Surrogate-model predictions

| Formula | Functional | Remark | Work of separation [J m⁻²] |
|---|---|---|---|
| film of Fd3̄m LiGa(100) on P6₃/mmc Ru(101̄0) | ML-estimated r²SCAN+rVV10 | - | 3.4 |
| R-3 MgTiO3(10-14) on Pnma Ca2Si(001) | ML-estimated r²SCAN+rVV10 | - | 1.6 |
| film of Fd3̄m Ti₂C(110) on P4₂/mnm V₈N(100) | ML-estimated r²SCAN+rVV10 | - | 5.8 |
| film of Imma BaAg₂(011) on R3̄ ZnTiO₃(101̄4) | ML-estimated r²SCAN+rVV10 | this method failed a lab check: work of separation | 1 |